## AgMg(110)/TeO2(100) stack
ML-r²SCAN+rVV10 with HSE06 band edges results
electron barrier height: 1.47 eV